Calculated results with some random noise added

At the approximate HSE06 level, S on O's site next to W on Hf's site in monoclinic HfO2 in P21/c (remark: some electrons of S_O–W_Hf(-3) may be the host's own; some electrons of W_Hf(-3) may be the host's own; a level of S_O–W_Hf may be missing) shows an Eb for S_O^{0} + W_Hf^{-3} -> (S_O–W_Hf)^{-3} (positive means attraction) of 1.87 eV.

According to approximate HSE06, Be on Ga's site next to Ca on Ga's site in wurtzite GaN in P63mc has an Eb for Be_Ga^{0} + Ca_Ga^{0} -> (Be_Ga–Ca_Ga)^{0} (positive means attraction) of 0.97 eV.

At the approximate HSE06 level, the Sn_Ge-V_Si associate in zinc-blende GeSi in F-43m, No. 216 (ordered alloy phase) (remark: Sn_Ge(0) can rearrange into a lower defect) shows an Eb for Fermi level at the conduction band minimum (positive means attraction) of 0.89 eV.

At the approximate HSE06 level, As on Si's site next to a vacancy of O in alpha-quartz SiO2 in P3221 shows an Eb for As_Si^{-1} + V_O^{0} -> (As_Si–V_O)^{-1} (positive means attraction) of 1.22 eV.